| Crystal | Symmetry | Theory | Predicted energy gap [eV] |
|---|---|---|---|
| CuIn2SnO6 | R3, #146 | ML-G0W0 from HSE06 with spin-orbit coupling | 3.13 |